ML estimates for known or invented materials:

amorphous Y43Al29Si22Ta6 oxide | an ML model of a learned potential | density 4.3 g/cm³
amorphous Se-As-Te (29 at.% As and 19 at.% Te, balance Se) | an ML model of a learned potential | density 4.6 g/cm³
amorphous Sb70Al30 oxynitride with 37% N | an ML model of a learned potential | density 4.8 g/cm³
amorphous scandium tantalum silicon titanium oxide (Sc₀.₅₈Ta₀.₂₄Si₀.₁₁Ti₀.₀₇O₁.₈₃) | an ML model of a learned potential | density 4.8 g/cm³
amorphous Ge-Se-Si-S (37 at.% Se, 10 at.% Si and 9 at.% S, balance Ge) | an ML model of a learned potential | density 4.1 g/cm³
amorphous Te-As-Ge (16 at.% As and 6 at.% Ge, balance Te) | an ML model of a learned potential | density 5.6 g/cm³
amorphous Te-Se-Ga (13 at.% Se and 7 at.% Ga, balance Te) | an ML model of a learned potential | density 5.6 g/cm³
amorphous Ga-Se-As (18 at.% Se and 10 at.% As, balance Ga) | an ML model of a learned potential | density 4.8 g/cm³
amorphous Te-Ge-Ga (20 at.% Ge and 6 at.% Ga, balance Te) | an ML model of a learned potential | density 5.3 g/cm³
amorphous Si60Ta40 oxide | an ML model of a learned potential | density 4.1 g/cm³
amorphous silicon yttrium aluminum titanium oxide (Si₀.₄₆Y₀.₃₁Al₀.₁₇Ti₀.₀₆O₁.₇₆) | an ML model of a learned potential | density 3.4 g/cm³
amorphous Se-Si-Ge (12 at.% Si and 10 at.% Ge, balance Se) | an ML model of a learned potential | density 3.6 g/cm³